# Properties predicted by machine learning for real and hypothetical materials (not simulated directly)

* monolayer antimonene on TiSe2: ML-r²SCAN+rVV10 unrelaxed work of separation 0.26 J/m²
* IrO$_2$(110)/MoSi$_2$N$_4$ monolayer contact: ML-r²SCAN+rVV10 unrelaxed work of separation 0.51 J/m²
* Cu(100)/HfSe$_2$ monolayer contact: ML-r²SCAN+rVV10 unrelaxed work of separation 0.94 J/m²
* Co(10$\bar{1}$0)/arsenene monolayer contact: ML-r²SCAN+rVV10 unrelaxed work of separation 2.03 J/m²
* monolayer PbI2 on Ir(111): ML-r²SCAN+rVV10 unrelaxed work of separation 0.45 J/m²
* Nb$_2$CS$_2$/GeS monolayer contact: ML-r²SCAN+rVV10 unrelaxed work of separation 0.35 J/m²
* VTe$_2$/PtSe$_2$ monolayer contact: ML-r²SCAN+rVV10 unrelaxed work of separation 0.29 J/m²
* ZrSiS/GaSe monolayer contact: ML-r²SCAN+rVV10 unrelaxed work of separation 0.27 J/m²